According to ML-r2SCAN+rVV10, InRb₃Te₃ [C2/m] has a hole effective mass mp* of 2.48 m₀.
According to ML-r2SCAN, VNbLi₂S₄ [Pmma] has a hole effective mass mp* of 1.12 m₀.
According to ML-r2SCAN, CaSc2O4 [C2/c] has a hole effective mass mp* of 2.73 m₀.
At the ML-r2SCAN+rVV10 level, Rb₂SiTe₃ [C2/m] shows a hole effective mass mp* of 1.34 m₀.
At the ML-r2SCAN+U level, VCrMnO₆ [P2₁] shows a hole effective mass mp* of 5.2 m₀.
According to ML-r2SCAN+rVV10, Al₃AsSe₃ [R3m] has a hole effective mass mp* of 0.98 m₀.
According to ML-r2SCAN, K₂LiCa₂TiSi₇O₂₀H [P1̄] has a hole effective mass mp* of 16.9 m₀.
According to ML-r2SCAN, MoCsSbO₆ [Ima2] has a hole effective mass mp* of 3.16 m₀.
According to ML-r2SCAN+U, Co₂LiBa₃As₂O₁₁ [P2₁] has a hole effective mass mp* of 24.5 m₀.
At the ML model of a calculation of effective masses (r2SCAN on HSE06's structure, without spin-orbit coupling) level, ThCr2Si2-type Zn₂BaP₂ shows a mean hole effective mass mh* of 0.45 m₀.
At the ML-r2SCAN level, K2SnAs2O6 [P-3m1] shows a hole effective mass mp* of 3.21 m₀.
According to ML-r2SCAN, LaYTi3O9 [Cm] has a hole effective mass mp* of 2.91 m₀.
At the ML-r2SCAN level, ZnLi₄N₂ [Immm] shows a hole effective mass mp* of 1.21 m₀.
At the ML-r2SCAN+U level, MnNa₂BaP₂O₈ [P3̄] shows a hole effective mass mp* of 9.7 m₀.
According to ML-r2SCAN+rVV10, AgMn2InSe4 [I-42m] has a hole effective mass mp* of 1.57 m₀.
At the ML-r2SCAN+rVV10 level, Cs2HF [R-3m] shows a hole effective mass mp* of 3.6 m₀.
According to ML-r2SCAN+rVV10, MoWSe₂S₂ [P3̄m1] has a hole effective mass mp* of 0.87 m₀.
At the ML-r2SCAN level, V₂BaK₂O₈ [R3̄m] shows a hole effective mass mp* of 4.8 m₀.
According to ML-r2SCAN, Al₃ScSiC₄ [P3m1] has a hole effective mass mp* of 0.93 m₀.
At the ML-r2SCAN+U+rVV10 level, Mn₂RbCsCl₆ [P6₃/mmc] shows a hole effective mass mp* of 7.0 m₀.
According to ML-r2SCAN+U, Cr₇La₇O₃₀ [R3̄] has a hole effective mass mp* of 20.3 m₀.
At the ML-r2SCAN+rVV10 level, C₁₄H₁₄N₁₂O₆Mn [C2] shows a hole effective mass mp* of 25.7 m₀.
According to ML-r2SCAN+rVV10, BiSr₈NaTe₃Se₇ [F4̄3m] has a hole effective mass mp* of 1.42 m₀.
According to ML-r2SCAN+rVV10, C₁₆H₁₁MnN₂O₂ [P1̄] has a hole effective mass mp* of 22.5 m₀.